Machine-learning estimates for possibly hypothetical materials:

We ran ML-r2SCAN meta-GGA on tetragonal Y2Ni3CuSi4 (P-4m2, tetragonal) and found that its plasma frequency is 5.16 eV.
We ran ML-HSE06 with spin–orbit coupling on In0.125Ga0.875As0.125Sb0.875/AlAs1−xSbx (x = 0.6875) on a (001) GaSb substrate (remark: this method failed a lab check) and found that its hole barrier from the first layer into the second is 0.51 eV.
We ran ML-r²SCAN+rVV10 on tantalum diboride (0001) on top of copper gallium telluride (110) (remark: this method failed a lab check) and found that its work of separation is 2.54 J/m².
We ran ML-r2SCAN meta-GGA on melt-quenched amorphous S-Ge-Te (37 at.% Ge and 25 at.% Te, balance S) (remark: a learned potential made the glass) and found that its static dielectric constant is 13.5.
When melt-quenched amorphous SiB0.754 (2.279 g/cm3) is calculated with ML-r²SCAN+rVV10 (remark: a learned potential made the glass), the Young's modulus is 143 GPa.
We ran ML-r²SCAN+rVV10 on bilayer Na2Pt(OH)6 (remark: this method failed a lab check) and found that its work of separation is 0.620 J/m².
When the (110) surface of Li2ZnSb (Fm-3m) is calculated with ML-r²SCAN+rVV10, the work function is 3.75 eV.
We ran ML-r²SCAN+rVV10 on triclinic C8H7F3O6PbTe (P-1, triclinic) and found that its mean electron mass is 4.0 electron masses.
When orthorhombic BaZnGeO4 (Ama2, orthorhombic) is calculated with ML-r²SCAN and r²SCAN+rVV10, the static permittivity is 9.0.
We ran ML-r²SCAN+rVV10 on a-Nb-Sb (36 at.% Sb, balance Nb) (remark: a learned potential made the glass) and found that its formation energy is -0.09 eV/atom.
When the (121) surface of In2HfO5 (Pbam) is calculated with ML-r2SCAN meta-GGA, the ionization potential is 6.70 eV.
We ran ML-HSE06 hybrid DFT on orthorhombic KCuZnF6 (Imma, orthorhombic) and found that its predicted band gap is 2.76 eV.
We ran ML-r²SCAN+rVV10 on melt-quenched amorphous Te-Se (46 at.% Se, balance Te) (remark: a learned potential made the glass) and found that its formation energy is 0.11 eV/atom.
We ran ML-DFT-LDA on tetragonal Mn3GaPd6Ru2 (P4mm, tetragonal) and found that its shear modulus is 85 GPa.
We ran ML-HSE06 hybrid DFT on the (10-11) surface of KYFe(CN)6 (P-31c) (from the bulk band edges) and found that its ionization potential is 6.90 eV.
We ran ML-r2SCAN meta-GGA on monoclinic Hf2ZrZnGa4Ni2 (Cm, monoclinic) and found that its predicted band gap is 0.00 eV.
When the V_O defect in hexagonal Cd2BeO3 (P6_3/mcm, hexagonal) (in the growth that favours it most) is calculated with ML-r²SCAN with HSE06 band edges (remark: further charges may be stable), the formation energy with Fermi level in mid gap is -0.56 eV.
When a Ta3Ti gate on hafnium silicate is calculated with ML-r2SCAN meta-GGA (remark: a learned potential made the glass; this method failed a lab check), the effective work function is 4.06 eV.
When the zirconium digermanide (010)/BaMg2As2 (0001) interface is calculated with ML-r²SCAN+rVV10 with HSE06 band edges (remark: this method failed a lab check), the electron barrier is 0.41 eV.
When melt-quenched amorphous Si-W-H (35 at.% W and 7 at.% H, balance Si, 2.583 g/cm3) is calculated with ML-r²SCAN+rVV10 (remark: a learned potential made the glass), the Young's modulus is 198 GPa.
When the neutral V_Ta defect in tetragonal Ta33Ni7Si8 (I422, tetragonal) (Ta-rich) is calculated with ML-r2SCAN meta-GGA, the defect formation energy is 1.04 eV.
When Ti4Nb15VAs11 (P4/mmm) is calculated with ML-r2SCAN meta-GGA, the plasma frequency is 2.74 eV.
We ran ML-r2SCAN meta-GGA on tetragonal Cs4RbAu5 (P4/mmm, tetragonal) (remark: without LO-TO splitting) and found that its top optical phonon is 130 cm⁻¹.
When hexagonal Sc10Si3Sb3 (P-62m, hexagonal) is calculated with ML-r²SCAN+rVV10, the energy of formation is -0.90 eV per atom.
When the Pd_i defect in monoclinic PdGeS3 (C2/m, monoclinic) (in the growth that favours it most) is calculated with ML-r²SCAN+rVV10 with HSE06 band edges (remark: further charges may be stable), the formation energy with Fermi level in mid gap is 1.28 eV.
When a palladium silicide contact to indium arsenide (110) is calculated with ML-r2SCAN meta-GGA, the interface energy is 0.84 J/m².
We ran ML-RPBE on the (10-14) facet of rhombohedral Pt3Zn4 (R-3m, rhombohedral) and found that its adsorption energy of H by RPBE is -0.20 eV.
When SrxCa1−xSnO3 (x = 0.5)/LaGaxIn1−xO3 (x = 0.5) on a (001) Sr0.5Pb0.5Zr0.25Ti0.75O3 substrate is calculated with an ML model of a dielectric-dependent hybrid with spin–orbit coupling (remark: this method failed a lab check), the electron barrier from the first layer into the second is 1.40 eV.
When HfIr3 (100) on top of V3B2 (100) is calculated with ML-r²SCAN+rVV10 (remark: this method failed a lab check), the work of separation is 6.08 J/m².
We ran ML-r²SCAN+rVV10 on melt-quenched amorphous tantalum silicon zirconium titanium oxide (Ta0.71Si0.11Zr0.09Ti0.09O2.355) (remark: a learned potential made the glass) and found that its Young's modulus is 92 GPa.
When monoclinic CaNp(PO4)2 (C2, monoclinic) is calculated with ML-HSE06 hybrid DFT, the predicted band gap is 3.53 eV.
When AlxGa1−xN (x = 0.625)/In0.125Al0.375Ga0.5N on a (0001) ZnO substrate is calculated with ML-HSE06 with spin–orbit coupling (remark: this method failed a lab check), the hole barrier from the first layer into the second is -0.15 eV.